Estimates for ideal, clean interfaces

estimated r2SCAN+rVV10 gives Ta₃Al₂C(110)/Fe₃O₄(110) a work of separation of 3.3 J/m^2. estimated r2SCAN+rVV10 predicts that CoSn(0001)/PbSe(100) (remark: this method failed a lab check: work of separation) has a work of separation of 1.7 J/m^2. estimated r2SCAN+rVV10 gives P63/mmc PtSb(10-10) on P6/mmm YCu5(10-10) a work of separation of 2.3 J/m^2. estimated r2SCAN+rVV10 gives YPt₃(100)/cubic ZnS(110) (remark: this method failed a lab check: work of separation) a work of separation of 1.7 J/m^2. estimated r2SCAN+rVV10 gives Zr₃O(10-11)/ZnO(11-20) (remark: this method failed a lab check: work of separation) a work of separation of 3.6 J/m^2. estimated r2SCAN+rVV10 gives In(001)/TiSi₂(010) [Cmcm] a work of separation of 1.9 J/m^2. estimated r2SCAN+rVV10 predicts that Nb₃Al₂C(100)/HfSiS(001) has a work of separation of 1.7 J/m^2. estimated r2SCAN+rVV10 predicts that Ni(111)/CuSbS₂(100) (remark: this method failed a lab check: work of separation) has a work of separation of 2.2 J/m^2. estimated r2SCAN+rVV10 predicts that ScS(100)/LuMg(110) has a work of separation of 1.5 J/m^2. estimated r2SCAN+rVV10 gives Ag₂BaSnS₄(010)/LaOF(101) a work of separation of 0.5 J/m^2. estimated r2SCAN+rVV10 gives Nb₃Si₂(100)/MgCu₂(100) a work of separation of 3.7 J/m^2. estimated r2SCAN+rVV10 predicts that I41/amd YSi2(001) on Pm-3m ThRh3(110) has a work of separation of 4.8 J/m^2. estimated r2SCAN+rVV10 predicts that P6/mmm FeSn(20-21) on I4/mmm Sr4P2O(110) (remark: this method failed a lab check: work of separation) has a work of separation of 0.8 J/m^2. estimated r2SCAN+rVV10 predicts that Fm-3m Na2Se(110) on F-43m AlP(110) has a work of separation of 0.7 J/m^2. estimated r2SCAN+rVV10 gives R-3c Ni3C(10-14) on I4/m Ti5Se4(110) a work of separation of 2.3 J/m^2. estimated r2SCAN+rVV10 gives Ru₂B₃(10-11)/cubic CdSe(100) (remark: this method failed a lab check: work of separation) a work of separation of 1.5 J/m^2. estimated r2SCAN+rVV10 predicts that ZrW₂(110)/Ta₂C(0001) has a work of separation of 5 J/m^2. estimated r2SCAN+rVV10 predicts that Ru₂B₃(10-12)/HfSiO₄(110) (remark: this method failed a lab check: work of separation) has a work of separation of 1.2 J/m^2. estimated r2SCAN+rVV10 predicts that Cu₂ZnGeS₄(001)/Ca₃Ti₂O₇(110) has a work of separation of 0.8 J/m^2. estimated r2SCAN+rVV10 gives P-6m2 WC(10-10) on Pnma SrNbO3(101) a work of separation of 3.3 J/m^2. estimated r2SCAN+rVV10 predicts that the interface between NiAl(110) and α-cristobalite-structured SiO₂(111) (remark: this method failed a lab check: a work of adhesion's change between two substrates) has a work of separation of 0.8 J/m^2. estimated r2SCAN+rVV10 gives Gd₂BiO₂(101)/Ni₃N(11-21) a work of separation of 1.7 J/m^2. estimated r2SCAN+rVV10 predicts that Fm-3m ErSb(100) on F-43m ScPdSb(100) (remark: this method failed a lab check: work of separation) has a work of separation of 1.8 J/m^2. estimated r2SCAN+rVV10 gives VIr₃(111)/Yb(100) a work of separation of 3.1 J/m^2. estimated r2SCAN+rVV10 predicts that LaZn₅(10-10)/Nb₄O₅(101) has a work of separation of 2.3 J/m^2. estimated r2SCAN+rVV10 predicts that SrHfO₃(101)/CoCr₂O₄(100) has a work of separation of 2.2 J/m^2. estimated r2SCAN+rVV10 gives Cr(110)/SrS₂(001) (remark: this method failed a lab check: work of separation) a work of separation of 2.9 J/m^2. estimated r2SCAN+rVV10 predicts that C2/m MgV2O6(10-1) on Pm-3m KTaO3(110) has a work of separation of 0.7 J/m^2. estimated r2SCAN+rVV10 predicts that Au(110)/CaMg₂N₂(10-11) (remark: this method failed a lab check: work of separation) has a work of separation of 1.5 J/m^2. estimated r2SCAN+rVV10 gives TiO₂(112) [I4₁/amd]/Rb₂Se₃(010) a work of separation of 0.5 J/m^2. estimated r2SCAN+rVV10 gives CdAs₂(100)/Sr₂Ge(010) a work of separation of 1.5 J/m^2. estimated r2SCAN+rVV10 gives Ti₅Se₄(100)/NbTe₄(100) a work of separation of 0.6 J/m^2.